Estimates only: a machine-learned model predicted what each named method would give, and no value below is a calculation or measurement. Some random noise has been added.

The relaxed work of separation (impurity left on the energetically preferred surface) for Ag(111) deposited over chlorine at a coverage of 0.89 ML on IrO2(110) (rutile structure) (remark: this method has passed no lab check, and failed one on pairs that react), according to ML-r2SCAN+rVV10, is 2.0 J/m².
We report the ML-r2SCAN+rVV10 interfacial work of separation (both surfaces relaxed, impurity retained by the one that binds it more strongly) for the NiAl(110)/YOF(0001) (rhombohedral oxyfluoride structure) interface with sulfur at a dose of 6.0e14 cm^-2 (remark: this method failed a lab check: a work of adhesion's change between two substrates) as about 0.4 J/m².
The complex binding energy (neutral defects, isolated defects minus complex) that ML-HSE06 assigns to a cadmium atom occupying an aluminum lattice site complexed with a gold interstitial defect in zincblende AlAs is 1.28 eV.
The ML-r2SCAN number for the segregation energy (minimum dopant energy over interface sites minus its energy within the semiconductor) of substitutional indium at the Pt2Sn3/Si(110) interface (remark: an idealized interface) is -1.8 eV.
[ML-r2SCAN+rVV10] The relaxed work of separation for Ta(110) bonded to ZrO2-terminated BaZrO3(001) (cubic perovskite structure) with hydrogen at a coverage of 3/4 ML in between (remark: this method failed a lab check: a work of adhesion's change between two substrates) is about 1.14 J/m².
